| crystal | theory | remark | n-type barrier height [eV] |
|---|---|---|---|
| Pd2Ga on diamond(110) | ML-r2SCAN with HSE06 band edges | this method failed a lab check | 4.1 |
| HfCo2 on Si (001), with Li segregated at the interface | ML-r2SCAN with HSE06 band edges | this method failed a lab check | 0.4 |
| YRh2 on AlGaSb2(001) | ML-r2SCAN with HSE06 band edges | this method failed a lab check | 0.3 |
| HfOs on α-Ga2O3 (0001) | ML-r2SCAN with HSE06 band edges | this method failed a lab check | 0.1 |
| VZn3 on Si (110), with Ge segregated at the interface | ML-r2SCAN with HSE06 band edges | this method failed a lab check | 0.5 |
| Zr2Ni on InGaAs2 (110) | ML-r2SCAN with HSE06 band edges | this method failed a lab check | -0.1 |
| MgGa2 on GaN (000-1) | ML-r2SCAN with HSE06 band edges | this method failed a lab check | 0.3 |
| Pd2Ga on AlN (000-1) | ML-r2SCAN with HSE06 band edges | this method failed a lab check | 3.7 |